Output of a DFT surrogate.

ML-DFT (r2SCAN) run on a-TaAlON (27.5 at.% Ta, 6.4 at.% Al, 41.6 at.% O and 24.5 at.% N) (remark: a learned potential made the glass) finished: E_form = -2.1 eV/atom
ML-DFT (r2SCAN) run on a-GaON (42.3 at.% Ga, 46.2 at.% O and 11.5 at.% N) (remark: a learned potential made the glass) finished: E_form = -1.9 eV/atom
ML-DFT (r2SCAN) run on a-SiMgScON (21.4 at.% Si, 12 at.% Mg, 9.4 at.% Sc, 34.4 at.% O and 22.9 at.% N) (remark: a learned potential made the glass) finished: E_form = -2.3 eV/atom
ML-DFT (r2SCAN) run on amorphous Y53Si34Mg13 oxide (remark: a learned potential made the glass) finished: E_form = -3.4 eV/atom
ML-DFT (r2SCAN) run on amorphous Y58Sr32Ge10 oxide (remark: a learned potential made the glass) finished: E_form = -3.2 eV/atom
ML-r2SCAN+D3 run on amorphous Si8Ga6Te68Se18 (remark: a learned potential made the glass) finished: E_form = 0.0 eV/atom
ML-r2SCAN+D3 run on a-Te-Se-Ge-Si (35 at.% Se, 7 at.% Ge and 5 at.% Si, balance Te) (remark: a learned potential made the glass) finished: E_form = 0.0 eV/atom
ML-r2SCAN+D3 run on amorphous Ge26Ga10Sb9S55 (remark: a learned potential made the glass) finished: E_form = -0.3 eV/atom
ML-DFT (r2SCAN) run on a-SiAlTaON (19.6 at.% Si, 18 at.% Al, 1.6 at.% Ta, 42.6 at.% O and 18.3 at.% N) (remark: a learned potential made the glass) finished: E_form = -2.4 eV/atom
ML-DFT (r2SCAN) run on amorphous Si86Y14 oxide (remark: a learned potential made the glass) finished: E_form = -3.0 eV/atom
ML-DFT (r2SCAN) run on a-ZnSiON (26.1 at.% Zn, 16.7 at.% Si, 52.6 at.% O and 4.6 at.% N) (remark: a learned potential made the glass) finished: E_form = -2.2 eV/atom
ML-DFT (r2SCAN) run on amorphous tantalum silicon aluminum oxide (Ta0.47Si0.3Al0.23O2.12) (remark: a learned potential made the glass) finished: E_form = -3.0 eV/atom
ML-r2SCAN+D3 run on a-Te-Ga-Se (23 at.% Ga and 12 at.% Se, balance Te) (remark: a learned potential made the glass) finished: E_form = -0.2 eV/atom
ML-r2SCAN+D3 run on amorphous As16Se84 (remark: a learned potential made the glass) finished: E_form = 0.1 eV/atom
ML-DFT (r2SCAN) run on amorphous tellurium aluminum yttrium oxide (Te0.72Al0.16Y0.12O1.86) (remark: a learned potential made the glass) finished: E_form = -1.9 eV/atom
ML-r2SCAN+D3 run on amorphous Ga17Se49Te34 (remark: a learned potential made the glass) finished: E_form = -0.2 eV/atom